formula; space group; system; method; remark; result
Al–Si–La–O glass (14.4 at.% Al, 14.8 at.% Si, 7.8 at.% La and 63 at.% O); -; -; ML-r2SCAN with HSE06's shift; "a learned potential made the glass; this method failed a lab check"; predicted optical band gap (Tauc) 6.51 eV
La2SbS5; Pbam; (001) surface; ML-r²SCAN; -; adsorption energy E_ads of O at the r2SCAN level 0.76 eV